Machine-learning estimates, not calculations

{"compound": "Co2FeAl(111)/Sr4P2O(110) interface", "method": "surrogate r2SCAN+rVV10", "remark": "this method failed a lab check: work of separation", "work of separation [J/m²]": 1.4}
{"compound": "P63/mmc NbSe2(0001) on Pnma Ni2Si(100)", "method": "surrogate r2SCAN+rVV10", "work of separation [J/m²]": 1.7}
{"compound": "P6/mmm SrPd5(10-10) on Pbca PdS2(001)", "method": "surrogate r2SCAN+rVV10", "remark": "this method failed a lab check: work of separation", "work of separation [J/m²]": 1.5}
{"compound": "Pm-3m ZrIr3(100) on P63/mmc Zn(0001)", "method": "surrogate r2SCAN+rVV10", "work of separation [J/m²]": 3.8}
{"compound": "K(110) on Sn-ended CaSnO3(010) (orthorhombic perovskite structure)", "method": "surrogate r2SCAN+rVV10", "remark": "this method failed a lab check: a work of adhesion's change between two substrates", "work of separation [J/m²]": 1.3}
{"compound": "Cr(110) on top of zinc blende-type BN(110)", "method": "surrogate r2SCAN+rVV10", "remark": "this method failed its lab check", "work of separation [J/m²]": 3.2}
{"compound": "hexagonal Co(10-11)/LiCl(100) interface", "method": "surrogate r2SCAN+rVV10", "remark": "this method failed a lab check: work of separation", "work of separation [J/m²]": 0.4}
{"compound": "Nb3Si2(100)/LaOF(101) interface", "method": "surrogate r2SCAN+rVV10", "remark": "this method failed a lab check: work of separation", "work of separation [J/m²]": 1.3}
{"compound": "RbSmO2(0001)/trigonal La2O3(01-11) interface", "method": "surrogate r2SCAN+rVV10", "work of separation [J/m²]": 0.2}
{"compound": "In(101)/Rb2SnCl6(111) interface", "method": "surrogate r2SCAN+rVV10", "remark": "this method failed a lab check: work of separation", "work of separation [J/m²]": 0.2}
{"compound": "Fd-3m Si(111) on Pm-3m CsHgF3(100)", "method": "surrogate r2SCAN+rVV10", "work of separation [J/m²]": 2.9}
{"compound": "MgCl2(0001)/K2S(111) interface", "method": "surrogate r2SCAN+rVV10", "work of separation [J/m²]": 0.1}
{"compound": "In(001)/ZrS2(0001) interface", "method": "surrogate r2SCAN+rVV10", "remark": "this method failed a lab check: work of separation", "work of separation [J/m²]": 0.5}
{"compound": "Pb(100)/ThNi2(10-11) interface", "method": "surrogate r2SCAN+rVV10", "work of separation [J/m²]": 1.8}
{"compound": "Ca(110)/MgB4(100) interface", "method": "surrogate r2SCAN+rVV10", "remark": "this method failed a lab check: work of separation", "work of separation [J/m²]": 2}
{"compound": "MnBi(10-10)/Pt(110) interface", "method": "surrogate r2SCAN+rVV10", "work of separation [J/m²]": 3.4}
{"compound": "cubic ZnS(111)A/GeSb2Te4(0001) interface", "method": "surrogate r2SCAN+rVV10", "work of separation [J/m²]": 0.2}
{"compound": "K(110) on top of Si-terminated RuSi(111)", "method": "surrogate r2SCAN+rVV10", "remark": "this method has passed no lab check, and failed one on pairs that react", "work of separation [J/m²]": 1.3}
{"compound": "Li(110) on top of NiGe(111)", "method": "surrogate r2SCAN+rVV10", "remark": "this method has passed no lab check, and failed one on pairs that react", "work of separation [J/m²]": 2}
{"compound": "Li(110)/Nb3Si(100) interface", "method": "surrogate r2SCAN+rVV10", "work of separation [J/m²]": 1.9}
{"compound": "F-43m BeTe(110) on Pnma LaGaO3(001)", "method": "surrogate r2SCAN+rVV10", "work of separation [J/m²]": 1.8}
{"compound": "Ho2O2Se(01-11)/TiO2(100) [P42/mnm] interface", "method": "surrogate r2SCAN+rVV10", "work of separation [J/m²]": 0.8}
{"compound": "Ag(110)/Ni3Se2(10-11) interface", "method": "surrogate r2SCAN+rVV10", "work of separation [J/m²]": 1.4}
{"compound": "Hf(10-11)/KI(100) interface", "method": "surrogate r2SCAN+rVV10", "remark": "this method failed a lab check: work of separation", "work of separation [J/m²]": 0.5}